Estimates, from a fitted model

For each compound: ML-estimated electronic dielectric constant; ML-estimated volume per atom [Å³ per atom]
LiSrF3 is 2.2 11.68
LiGe3Br7 is 4.8 29.3
BaFe2S3.24O0.76 is 6.3 21.8
GaLuO3 is 3.7 11.96
Co2Zn(BO3)2 (P21/c) is 3.4 9.55
K2Ga8S13 is 4.8 23.1
Cs5SnAs3 (Pnma) is 6.7 40.8
Ca3.6La0.4Bi3 is 13 32.3
Sr1.9Ca0.1Mg2Fe12O22 is 5.0 11.38
CdCoFeO4 is 5.3 11.17
TlSiO3 is 3.5 15.22
V4CuO11 is 5.4 11.97
CsTi0.8W1.2O6 is 4.1 15.67
Nb3Cu3Cl10 is 5.8 21.2
Mn7TeO12 is 4.6 11.16
Lu0.39Dy0.61VO4 is 4.0 13.25